Properties predicted by machine learning (not simulated directly)

ML-DFT (r2SCAN) gives the (0 1 0) face of BaIn2F8 (C2/m) an estimated E_g(surface) of 4.6 eV.

ML-DFT (r2SCAN) gives the (1 3 1) face of GdSbO4 (C2/c) an estimated E_g(surface) of 2.8 eV.

ML-r2SCAN+rVV10 gives the (10-2) surface of BaCu2P2Se6 (P-1) an estimated E_g(surface) of 1.2 eV.

ML-DFT (r2SCAN) predicts that the (0 0 1) face of Am2TeO6 (P212121) has an estimated E_g(surface) of 0.2 eV.

ML-r2SCAN+rVV10 gives the (001) surface of CsP15 (P-1) an estimated E_g(surface) of 1.6 eV.

ML-DFT (r2SCAN) predicts that the (001) surface of LiHSeO4 (P21/c) has an estimated E_g(surface) of 4.6 eV.

ML-r2SCAN+rVV10 gives the (1 -1 0) face of C8H11BrO7 (P-1) an estimated E_g(surface) of 3.8 eV.

ML-r2SCAN+U gives the (001) surface of SnMoF5 (C2/c) an estimated E_g(surface) of 3.2 eV.

ML-DFT (r2SCAN) predicts that the (001) surface of In6IrF12 (P-4m2) has an estimated E_g(surface) of 1.0 eV.

ML-DFT (r2SCAN) predicts that the (101) surface of BaHo2PtO5 (P4/mbm) (remark: 4f levels left out) has an estimated E_g(surface) of 1.1 eV.

ML-DFT (r2SCAN) predicts that the (1 0 0) face of KOF (I4mm) has an estimated E_g(surface) of 2.5 eV.

ML-r2SCAN+U+rVV10 predicts that the (0 1 -1) face of ordered ZnBr0.5Cl1.5 (P-1) has an estimated E_g(surface) of 4.1 eV.

ML-DFT (r2SCAN) predicts that the (1 1 0) face of Li4Rh3Ge3O12Br (P-43n) has an estimated E_g(surface) of 0.9 eV.

ML-DFT (r2SCAN) predicts that the (0 0 1) face of CaPdF4 (I4/mcm) has an estimated E_g(surface) of 1.5 eV.

ML-DFT (r2SCAN) predicts that the (1 0 1) face of CsYSnTe3 (P21/m) has an estimated E_g(surface) of 0.9 eV.

ML-r2SCAN+rVV10 predicts that the (10-2) surface of NbO2F2 (P-1) has an estimated E_g(surface) of 2.5 eV.

ML-r2SCAN+rVV10 predicts that the (10-2) surface of La3ScTa4O16 (C2/c) has an estimated E_g(surface) of 4.1 eV.

ML-DFT (r2SCAN) gives the (1 1 -1) face of In2GeTe4 (P1) an estimated E_g(surface) of 0.7 eV.

ML-r2SCAN+rVV10 predicts that the (1 0 0) face of Y8MnNi8Bi7 (F-43m) has an estimated E_g(surface) of 0.1 eV.

ML-r2SCAN+rVV10 predicts that the (0 1 0) face of ordered Mg0.5Hg0.5Se (Cm) has an estimated E_g(surface) of 1.0 eV.

ML-DFT (r2SCAN) predicts that the (1 0 0) face of platinum diphosphide (PtP2) (C2/c) has an estimated E_g(surface) of 0.2 eV.

ML-DFT (r2SCAN) predicts that the (4 0 -1) face of KTlSe (C2/m) has an estimated E_g(surface) of 1.5 eV.

ML-DFT (r2SCAN) predicts that the (102) surface of Hf3GeO8 (P-1) has an estimated E_g(surface) of 4.2 eV.

ML-DFT (r2SCAN) predicts that the (0 0 1) face of lanthanum tungsten nitride (LaWN3) (P21/m) has an estimated E_g(surface) of 1.7 eV.